In place of calculations or measurements, all entries below give a machine-learned model's estimate of what the named method would yield. Some random noise has been added.

At the surrogate r2SCAN+rVV10 level, the relaxed work of adhesion for an overlayer of silver(001) on ζ-Fe2N-type dimolybdenum carbide (111) with S at a dose of 8.2e14 cm^-2 at the buried interface (remark: this method has passed no lab check, and failed one on pairs that react) is 1.1 J/m^2.
Evaluating the interface segregation energy (lowest-energy interface site minus semiconductor bulk site) for N substituting for Si at the plane of contact between gadolinium monosilicide (FeB type) and SiGe(001) (remark: an idealized interface) with surrogate r2SCAN gives -6.09 eV.
The surrogate HSE06 number for the binding energy (positive if they attract) (between neutral defects) of Bi on Ge's site next to interstitial H in zinc-blende SiGe (F-43m, an ordered alloy) is 0.5 eV.
In this work, the complex binding energy for neutral pair from neutral constituents (energy released on pairing) for Sc in an interstitial position neighboring a Pt-on-Cu substitution in Cu2O (Pn-3m) at the surrogate HSE06 level is about 1.6 eV.
Method: surrogate r2SCAN; property: dopant segregation energy; structure: a substitutional C atom at the interface that germanium(001) forms with a-La$_{2}$O$_{3}$ (remark: an idealized interface; a learned potential made the glass); value: about -1.0 eV.
Estimated separation energy per unit area (after relaxation, impurity kept on the side that minimizes the energy) for palladium(111) deposited over Cl impurities at 4.9e14 cm⁻² on BaO-terminated cubic perovskite-type barium stannate (001) (remark: this method failed a lab check: a work of adhesion's change between two substrates) (surrogate r2SCAN+rVV10): about 0.69 J/m^2.
Surrogate r2SCAN segregation energy (final minus initial energy as the dopant leaves the semiconductor interior for the best interface site) for Bi substituting for Si placed at the rhodium silicide-on-silicon(110) interface (remark: an idealized interface): -1.0 eV.
If you need the segregation energy (energy change on moving the dopant from inside the semiconductor to its most stable interface site) for the Al-on-Si substitution at the calcium digermanide/silicon(111) interface (remark: an idealized interface), surrogate r2SCAN gives -0.27 eV.
Note that the surrogate r2SCAN+rVV10 relaxed work of separation (impurity left on the energetically preferred surface) for the iridium(111)/hafnium oxide (101) (tetragonal zirconia type) junction incorporating F impurities at 1.1e15 cm⁻² (remark: this method failed a lab check: a work of adhesion's change between two substrates) is 2.2 J/m^2.
As for the complex formed by an interstitial Al atom and a substitutional Br impurity (Al_i–Br_Ge) in germanium (Ge), the binding energy Eb for neutral pair from neutral constituents (positive = bound) with surrogate HSE06 comes out at 3.1 eV.
Next is a single Zn interstitial located at the silicon(001)/erbium boundary (remark: an idealized interface), where surrogate r2SCAN puts the segregation energy per atom (most stable interface position minus a position inside the semiconductor) at about -3.38 eV.
This section concerns Bi on O's site next to Re on Al's site in theta-Al2O3 (C2/m), whose binding energy (positive if they attract) (between neutral defects) in surrogate HSE06 is about 1.57 eV.
With the surrogate r2SCAN functional, the segregation energy (energy change on moving the dopant from inside the semiconductor to its most stable interface site) for the Sb-on-Si substitution at the interface of osmium on silicon(001) (remark: an idealized interface) works out to -1.1 eV.
[surrogate r2SCAN] The segregation energy (minimum dopant energy over interface sites minus its energy within the semiconductor) for substitutional Sn at the boundary between germanium(111) and a film of cobalt disilicide (fluorite type) (remark: an idealized interface) is -0.5 eV.
If surrogate HSE06 is used for a pair made of copper on the gallium site and an interstitial palladium atom in zinc-blende gallium(III) antimonide (F4̄3m, #216), the resulting binding energy (positive if they attract) (between neutral defects) is 1.0 eV.
Note on an interface holding an amount of Ti equivalent to 0.42 ML between aluminum(001) and orthorhombic perovskite-type lanthanum scandate (100) (remark: not checked against measurements): interfacial work of separation (both surfaces relaxed, impurity retained by the one that binds it more strongly) with surrogate r2SCAN is 1.7 J/m^2.
We consider a single Sc interstitial added to the CV cluster in diamond cubic Si (Fd-3m) (remark: all defects neutral), for which the surrogate HSE06 binding energy of the added interstitial is 4.83 eV.
Density functional theory with surrogate r2SCAN puts the bulk-to-interface segregation energy for Be on the Ge sublattice at the interface between cobalt monosilicide and germanium(001) (remark: an idealized interface) at about -0.93 eV.
